Properties predicted by machine learning.

Within ML-DFT (r2SCAN), Y2PdZn (No. 11) is found to have an elastic constant (C11) of 94 GPa.
Within ML-DFT (r2SCAN), Ag3PrSb2 (No. 164) is found to have an elastic constant (C11) of 113 GPa.
ThAs2 (Cc) was studied in ML-DFT (r2SCAN), where its elastic constant (C11) equals 158 GPa.
Within ML-r2SCAN+rVV10, LaTl2Bi2 (No. 63) is found to have an elastic constant (C11) of 62 GPa.